Surrogate-model predictions

With ML-estimated HSE06, we obtain for a complex of a Ti atom occupying a Hf site and an extra, interstitial Na atom in monoclinic HfO2 a complex binding energy for total charge 0 of 0.75 eV.
Calculations on a nearest-neighbor pair of a Fe atom at an interstitial site and the As vacancy in zinc-blende GaAs (F-43m) with ML-predicted HSE06 yield a defect-pair binding energy for v_As(-1) + Fe_i(0) → v_As–Fe_i(-1) of 1.22 eV.
With ML-estimated HSE06, we obtain for a complex of tin replacing a zinc atom and zinc substituting for oxygen in wurtzite ZnO a binding energy, neutral complex from neutral partners of 1.38 eV.
Calculations on one F atom in place of a host O atom as a nearest neighbour of Te at a site normally held by O in zircon-type HfSiO4 with ML-estimated HSE06 yield a complex binding energy for total charge -1 of 1.1 eV.
With ML-HSE06, we obtain for a complex of a Be_Mo substitution and a Se atom occupying a S site in 2H-MoS2 (P63/mmc) a binding energy in the neutral charge state of 0.29 eV.
With ML-predicted HSE06, we obtain for a complex of one Li atom in an interstitial position and S occupying one O site at nearest-neighbour separation in hexagonal La2O3 a reaction energy gain for S_O(+6) + Li_i(+1) → S_O–Li_i(+7) of -0.51 eV.
Calculations on substitutional iron on the aluminum sublattice next to an aluminum vacancy in wurtzite AlN with estimated HSE06 yield a binding energy of the -1 complex of 0.38 eV.
Calculations on the first-neighbour pair formed by the O vacancy and Sr occupying one Ti site in anatase TiO2 (I41/amd) with ML-predicted HSE06 yield a fixed-charge binding energy (q = 0) of 0.69 eV.